| compound | space group | method | remark | result |
|---|---|---|---|---|
| O<sub>5</sub>Ag | #65 | ML-r2SCAN | - | elastic stiffness constant C<sub>44</sub> 9.1 GPa |
| BaPd2SnSe6 | P1 | ML-r2SCAN | - | estimated direct band gap 0.94 eV |
| Sr<sub>3</sub>Zn<sub>2</sub>In<sub>4</sub>NiAu<sub>4</sub> | #8 | ML-r2SCAN | - | interband ε<sub>2</sub> at 0.5 eV 83 |
| Tb<sub>2</sub>Si<sub>9</sub>B<sub>36</sub>C | #8 | ML-r2SCAN shifted to the HSE06 gap | - | n(0) 3.07 |
| KTlBiF<sub>6</sub> | #65 | ML-r2SCAN | - | estimated logarithmic volume derivative of the minimum direct bandgap 1.33 eV |
| SrCaPd<sub>3</sub> | #63 | ML-r2SCAN | - | average acoustic velocity 2.12 km s⁻¹ |
| YScSiTe | #63 | ML-optB86b-vdW | - | total DOS at the Fermi energy 0.447 per eV per atom |
| Cu3TaTeSe2S | Cm | ML-HSE06 | - | electronic dipole polarizability 28.0 Å³ per formula unit |
| TiCu<sub>3</sub>Si | #63 | ML-r2SCAN | - | reflectivity for light of wavelength 633 nm 53.2 % |
| V<sub>2</sub>Ru<sub>5</sub>Si | #55 | ML-r2SCAN | - | elastic stiffness constant C<sub>12</sub> 202 GPa |
| BaLi2GeSe3Te | Cm | ML-r2SCAN+rVV10 and r2SCAN | - | IR intensity summed over all modes 1756 km/mol |
| Ag<sub>4</sub>AuZn<sub>5</sub> | #123 | ML-r2SCAN | - | longitudinal sound velocity 3.75 km s⁻¹ |
| Ge<sub>22</sub>H<sub>26</sub>O<sub>6</sub>S | #38 | ML-r2SCAN+rVV10 | - | volume per atom 14.7 Å³/atom |
| LiFeTe<sub>2</sub> | #15 | ML-r2SCAN+rVV10 | - | energy separation to the next conduction band of the same spin 0.03 eV |
| CuPd(110) on HfO2(101) (tetragonal zirconia structure) | - | ML-r2SCAN+rVV10 | this method failed a lab check | adhesion energy W<sub>ad</sub> (capped at twice the metal's surface energy) 1.24 J/m^2 |
| beryllium oxide (10-10) [P6<sub>3</sub>mc]/potassium telluride (110) [Fm-3m] heterointerface | - | ML-r2SCAN+rVV10 with HSE06 band edges | - | conduction band offset of BeO with respect to K<sub>2</sub>Te 3.75 eV |